Surrogate-model predictions

{"formula": "tetragonal YB4 (100)/hexagonal Ti (10-11) interface", "xc": "ML-estimated r2SCAN+rVV10", "work of separation [J/m²]": 3.55}
{"formula": "cubic Pt (100)/tetragonal TiAl3 (001) interface", "xc": "ML-estimated r2SCAN+rVV10", "work of separation [J/m²]": 6.45}
{"formula": "orthorhombic IrSi (011)/rhombohedral TlBiS2 (0001) interface", "xc": "ML-estimated r2SCAN+rVV10", "remark": "this method failed a lab check: work of separation", "work of separation [J/m²]": 0.54}
{"formula": "orthorhombic ZrSi2 (010)/orthorhombic Cu3Ge (001) interface", "xc": "ML-estimated r2SCAN+rVV10", "work of separation [J/m²]": 2.78}